According to ML-r²SCAN, Y4Mg2SnRh2 (No. 189) has an intrinsic resistivity at 300 K of 63 micro-ohm cm.
According to ML-HSE06, LaSnBS4 (No. 4) has a high-frequency dielectric constant of 6.29.
According to ML-r2SCAN+rVV10, the BaTiF6(11-20) [R-3m]/LaGa2(10-12) [P6/mmm] interface (remark: this method failed a lab check) has an interfacial work of separation of 1.09 J/m^2.
At the ML-HSE06 level, the (301) surface of MnRa2RbO4F (No. 140) (from the bulk band edges) shows an E_vac − E_VBM of 3.80 eV.
At the ML-r²SCAN level, the (170) surface of Zr2CuSi4 (No. 63) shows an E_vac − EF of 4.45 eV.
According to ML-HSE06 + SOC, the InP1−xSbx (x = 0.9375)/In0.5Al0.25Ga0.25Sb heterojunction grown on In0.75Al0.25Sb(110) (remark: this method failed a lab check) has a band offset CBM(second layer) − CBM(first layer) of 0.17 eV.
At the ML-r2SCAN+rVV10 with HSE06 band edges level, a film of LaPd3(110) [Pm-3m] on AgScO2(01-12) [R-3m] (remark: this method failed a lab check) shows an n-type Schottky barrier of 1.11 eV.
At the ML-r²SCAN level, amorphous Hf0.59Ca0.35Zr0.06Ox (remark: a learned potential made the glass) shows a static dielectric constant of 17.0.
According to ML-r2SCAN+rVV10, bilayer Ni(OH)2 (remark: this method failed a lab check) has a work of adhesion of 0.643 J/m^2.
According to ML-PBEsol + SOC, Cu5Ge (No. 155) has an intrinsic resistivity at 300 K of 8.1 micro-ohm cm.
At the ML-r²SCAN level, the (100) surface of MgWPt6 (No. 225) shows a γ_surf of 2.20 J/m^2.
According to an ML model of the study of adsorption in HSE06+D4 (starting from r2SCAN+rVV10's structures), the (102) surface of Ta3W2Sb (No. 129) has a Cl adsorption energy (HSE06+D4) of -2.56 eV.